A fitted model's guesses for known or invented materials (not first-principles results).

| compound | space group | system | functional | remark | result |
|---|---|---|---|---|---|
| NdPS | Pnma | Fe interstitial defect (Fe_{i}), in the growth limit that most favours this defect | ML-r²SCAN with HSE06 band edges | further charges may be stable | midgap formation energy 2.0 eV |
| Li(110) coating on C-terminated tungsten carbide-structured MoC(0001) | - | - | ML-r²SCAN+rVV10 | this method failed a lab check | reversible work per unit area to separate the interface into two free surfaces 4.1 J/m2 |
| Pm-3m LaZn(110) on P63/mmc MoTe2(0001) | - | - | ML-r²SCAN+rVV10 | this method failed a lab check | work per unit area to separate the interface into two free surfaces 0.9 J/m2 |
| Y3AlAg4Se4S4 | P1 | - | ML-G0W0 with spin-orbit coupling | - | estimated Eg 2.2 eV |
| Ca4Sn4O11 | Pm | calculated at 300 K | ML-r2SCAN | - | monoisotopic lattice thermal conductivity 2.6 W m⁻¹ K⁻¹ |
| amorphous SiO2/HfO2 with an oxide layer of 50% Lu and 50% Po | - | - | ML-r2SCAN | a learned potential made the glass; this method failed a lab check; the HfO2 is largely crystalline | ΔVT -0.70 V |
| amorphous Ge27Ga23Se50 | - | - | ML-r²SCAN+rVV10 | a learned potential made the glass | dens. 4.8 g cm⁻³ |
| OsO2 on Si(001), with segregated Sr | - | - | ML-r²SCAN with HSE06 band edges | this method failed a lab check | Ec − EF at the interface 0.4 eV |
| YRhS3 | Pnma | calculated at 300 K | ML-r2SCAN | - | monoisotopic lattice thermal conductivity 4 W m⁻¹ K⁻¹ |
| amorphous 43.6ZrO2–21.2Y2O3–35.2TiO2 (mol%) | - | - | ML-r²SCAN with HSE06's shift | a learned potential made the glass; this method failed a lab check | estimated E_Tauc 4.5 eV |
| V2RhPt | Fm-3m | (1 1 1) facet | ML-r2SCAN | - | surface formation energy 2.3 J/m2 |
| orthorhombic SrGe2 | - | (1 1 1) facet, from the bulk band edges | ML-r2SCAN | - | ionisation energy 3.7 eV |
| Ti3Nb2Fe3Ru2P5 | Imm2 | (1 2 1) facet | ML-PBEsol | - | surface formation energy 2.3 J/m2 |
| SiO(SeO3) | Pna21 | - | ML-r²SCAN+rVV10 | - | enthalpy of formation -1.8 eV/atom |
| Mg3ZrO5 | Pmma | interstitial Zr (Zr_{i}) diffusion, ion charge: 4, path: the easiest | ML-HSE06 on a learned potential's paths | - | activation barrier for hopping 1.8 eV |
| SrCaYBiO6 | P-4n2 | - | ML-r2SCAN | - | high-frequency dielectric constant ε∞ (r2SCAN) 4.1 |
| SrPa2Cu2HgSe8 | I4/mcm | - | ML-r²SCAN+rVV10 | - | bulk modulus K 64 GPa |
| amorphous Ge20Sb16Se50Te14 | - | - | an ML model of a learned potential | - | dens. 4.7 g cm⁻³ |
| Fd-3m Mg2GeO4(110) on R-3 La4Ti3O12(0001) | - | - | ML-r²SCAN+rVV10 with HSE06 band edges | - | valence band offset of the film with respect to the substrate -0.7 eV |
| ErAu/InGaP2(001) contact | - | - | ML-r²SCAN with HSE06 band edges | this method failed a lab check; 4f levels left out | Ec − EF at the interface 0.5 eV |
| amorphous 72TeO2–19SiO2–9TiO2 (mol%) | - | - | ML-r²SCAN+rVV10 | a learned potential made the glass | dens. 4.9 g cm⁻³ |
| Ag2NiVSe4 | P-42m | - | ML-HSE06 | - | high-frequency relative permittivity 6.3 |
| LaAl2Sb2 | P-3m1 | - | ML-r2SCAN | - | bulk resistivity at room temperature 31 μΩ-cm |
| YMo2SbO9 | C2/c | H interstitial defect (H_{i}), in the growth limit that most favours this defect | ML-r²SCAN with HSE06 band edges | further charges may be stable | midgap formation energy 0.6 eV |
| Cr2In3NiW12 | F-43m | - | ML-r2SCAN | - | enthalpy of formation 0.2 eV/atom |
| CaGaAlSe4 | I-4 | As at the Se position (As_{Se}) | ML-r²SCAN+rVV10 with HSE06 band edges | further charges may be stable | (-/0) charge transition level above the VBM 1.5 eV |
| In0.8125Al0.1875Sb/Cd0.875Mg0.125Se0.25Te0.75 on Zn0.0625Cd0.9375Te(001) | - | - | ML-HSE06 with spin–orbit coupling | this method failed a lab check | conduction band offset of the second layer with respect to the first layer 0.1 eV |
| Be12Ge3O16(OH)4 | P21212 | - | ML-r2SCAN | - | enthalpy of formation -2.4 eV/atom |
| amorphous Ge19Se63Te18 | - | - | ML-r²SCAN+rVV10 | a learned potential made the glass | ΔEf -0.1 eV/atom |
| NaInSe2(10-14) (R-3m) on Bi2OS2(001) (P4/nmm) | - | - | ML-r²SCAN+rVV10 with HSE06 band edges | - | valence band offset of the film with respect to the substrate -0.2 eV |
| InAs/InxGa1−xSb (x = 0.375), coherently strained to (110)-oriented In0.3125Ga0.6875As | - | - | ML-HSE06 with spin–orbit coupling | this method failed a lab check | conduction band offset of the second layer with respect to the first layer 0.5 eV |
| zircon-type EuVO4 | - | - | ML-r2SCAN | - | CBM effective mass 21 m0 |